Machine-learning estimates, not calculations

estimated r2SCAN+rVV10 run on Cmcm Pd3S(111) on I41/amd MoB(001) finished: work of separation W_sep = 3.55 J/m^2
estimated r2SCAN+rVV10 run on Fd-3m MgCu2(111)/C2/c Ta2O5(100) stack (remark: this method failed a lab check: work of separation) finished: work of separation W_sep = 1.32 J/m^2
estimated r2SCAN+rVV10 run on Pnnm PtGe2(101) on Fm-3m Na2O(111) (remark: this method failed a lab check: work of separation) finished: work of separation W_sep = 0.82 J/m^2
estimated r2SCAN+rVV10 run on Pm-3m CsAu(100)/C2/m Al2O3(100) stack finished: work of separation W_sep = 0.35 J/m^2
estimated r2SCAN+rVV10 run on Fd-3m ScNi2(110)/Fm-3m Au(111) stack finished: work of separation W_sep = 3.4 J/m^2
estimated r2SCAN+rVV10 run on Fm-3m Co2FeAl(111) on Cmcm InVO4(010) (remark: this method failed a lab check: work of separation) finished: work of separation W_sep = 1.92 J/m^2
estimated r2SCAN+rVV10 run on C2 Ni5Ge3(100) on F-43m ScPdSb(110) (remark: this method failed a lab check: work of separation) finished: work of separation W_sep = 2.57 J/m^2
estimated r2SCAN+rVV10 run on F-43m GaSb(111)A on Pnma TlAgTe(001) finished: work of separation W_sep = 0.65 J/m^2
estimated r2SCAN+rVV10 run on P6_3/mmc PdTe(10-11)/Pm-3m HoMg(110) stack finished: work of separation W_sep = 2.62 J/m^2
estimated r2SCAN+rVV10 run on Fm-3m CaSe(100)/F-43m VFeSb(100) stack finished: work of separation W_sep = 1.39 J/m^2
estimated r2SCAN+rVV10 run on F-43m LuNiSb(110)/Fm-3m Cs2TeCl6(110) stack finished: work of separation W_sep = 1.49 J/m^2
estimated r2SCAN+rVV10 run on Pm-3m LiTl(110)/P-4m2 AlGaAs2(112) [zincblende (110)] stack (remark: this method failed a lab check: work of separation) finished: work of separation W_sep = 0.95 J/m^2